# Output of a DFT surrogate for materials that may not exist (not first-principles results)

Calculations on Al and Ti on each other's sites in AlTi3Mg4 (Pm-3m, cubic) (charge: 0) with ML-r2SCAN yield a site-exchange energy for two neighboring atoms of 0.34 eV. Calculations on Mg2Zn4Ga3 (I-4, tetragonal) with ML-r2SCAN yield a shear modulus of 23.0 GPa. Calculations on SiO2 with a CoIn overlayer with ML-r2SCAN (remark: a learned potential made the glass; this method failed a lab check) yield a gate electrode EWF of 4.09 eV. Calculations on a neutral vacancy on the oxygen sublattice in CuPdO2 (Cmcm, orthorhombic) (O-rich) with ML-r2SCAN yield a formation enthalpy of 2.79 eV.